{"formula": "a-Si0.56Y0.35Sr0.09O1.74", "xc": "ML-HSE06", "remark": "a learned potential made the glass", "estimated band gap including tail states [eV]": 5.7}
{"formula": "amorphous germanium yttrium oxynitride (Ge0.95Y0.05O1.34N0.423)", "xc": "ML-HSE06", "remark": "a learned potential made the glass", "estimated band gap including tail states [eV]": 3.6}
{"formula": "a-S0.31Ge0.27Se0.26Si0.09As0.07", "xc": "ML-HSE06", "remark": "a learned potential made the glass", "estimated band gap (tail states excluded) [eV]": 2.4}
{"formula": "amorphous germanium aluminum oxynitride (Ge0.56Al0.44O1.317N0.309)", "xc": "ML-HSE06", "remark": "a learned potential made the glass", "estimated band gap including tail states [eV]": 3.9}